ML-r2SCAN gives triclinic Ta7Zn4Mg8LiN20 (space group P1) a RI of 2.42.
ML-r2SCAN gives BaSr3Mo2O10 (space group R-3m) a RI of 1.96.
ML-r²SCANh, of the electrons alone, at long wavelengths predicts that monoclinic Bi4GeO8 (space group C2/m) has a RI of 2.31.
ML-r²SCANh, of the electrons alone, at long wavelengths gives triclinic HfSiPb2S4O2 (space group P-1) a RI of 2.50.
ML-HSE06 predicts that KLiGdTaO5 (space group P4/nmm) has a RI of 1.82.
ML-HSE06, on the structure from r²SCAN+U, of the electrons alone, at long wavelengths gives ZnMnGa4O8 (space group F-43m) a RI of 1.92.
ML-r²SCANh, of the electrons alone, at long wavelengths predicts that orthorhombic CuHo3GeS7 (space group Pmm2) has a RI of 2.59.
ML-r2SCAN gives Mg5NiN4 (space group Pmmn) a RI of 2.58.
ML-r²SCANh, of the electrons alone, at long wavelengths predicts that La2Zr3O9 (space group R-3) has a RI of 2.09.
ML-r²SCAN, of the electrons alone, at long wavelengths predicts that trigonal Ca2Ag2Si2O7 (space group P-31m) has a RI of 1.86.
ML-r²SCAN, of the electrons alone, at long wavelengths gives trigonal Sr3As2O8 (space group P-3m1) a RI of 1.76.
ML-r2SCAN gives cubic Sr6SiO8 (space group Fm-3m) a RI of 1.82.